formula; space group; case; theory; remark; result
In0.375Al0.0625Ga0.5625As0.25P0.75/Ga0.8125In0.1875P heterojunction, coherently strained to (110)-oriented GaAs; -; -; ML-HSE06+SOC; this method failed a lab check; Ec(In0.1875Ga0.8125P) - Ec(In0.375Al0.0625Ga0.5625As0.25P0.75) 0.05 eV
GaTi3N4; P-6m2; -; ML-DFT-r2SCAN; -; E_form -1.44 eV/atom
Rb2Sr2NpO6; C2/m; -; ML-DFT-r2SCAN; -; electron effective mass 21.2 m0
Ga3Cu3TcGeO10; Cc; -; ML-DFT-r2SCAN; -; E_form -1.47 eV/atom
LiYTeS; Fm-3m; F-for-S substitution, in the growth that favours it most; ML-r2SCAN with HSE06 band edges; further charges may be stable; ΔHf (EF = E_VBM + Eg/2) 0.31 eV
Sr2PtGa; P2_1/m; -; ML-DFT-r2SCAN; -; ωp 3.31 eV
RbAl3P6O20; C222_1; -; ML-DFT-r2SCAN; -; static k value 5.48
amorphous Si10Ga8S82; -; -; an ML model of a learned potential; -; density ρ 2.04 g/cm^3
InP0.8125As0.1875/Mg0.8125Zn0.1875Se heterojunction, coherently strained to (001)-oriented InP; -; -; ML-HSE06+SOC; this method failed a lab check; Ec(Zn0.1875Mg0.8125Se) - Ec(InAs0.1875P0.8125) 0.76 eV
P-3m1 AgScSe2(0001) on Fm-3m Li2O(111); -; -; ML-r2SCAN+rVV10; this method failed a lab check; W_sep 0.80 J m-2
Pb3RuO7 (100); Cmmm; -; ML-DFT-r2SCAN; -; vacuum work function 5.33 eV
HfTa2AlB4 (0001); P6_3/mmc; -; ML-DFT-r2SCAN; -; E_surf 2.57 J m-2
Cc Cu2SiSe3(010) on Fm-3m KBr(110); -; -; ML-r2SCAN+rVV10 with HSE06 band edges; -; Ev(Cu2SiSe3) - Ev(KBr) 2.53 eV
OsSi3P2; P1; -; ML-DFT-r2SCAN; -; electronic part of the relative permittivity (εel) 14.8
Sr2Rh3Ir2B4; Fmmm; -; ML-DFT-r2SCAN; -; incompressibility 175 GPa
Ta3VC2; P6_3/mmc; vanadium vacancy hopping, path: the easiest; ML-r2SCAN on a learned potential's paths; -; migration barrier 3.09 eV